Values estimated by a neural network for real and hypothetical materials (not simulated directly):

1. BaCa3Pt (Pm-3m): ML-r²SCAN interband contribution to ε_2 at 0.5 eV 31.9
2. Hf2PdSb2 (P6_3mc): ML-r2SCAN+rVV10 interband contribution to ε_2 at 0.5 eV 44.9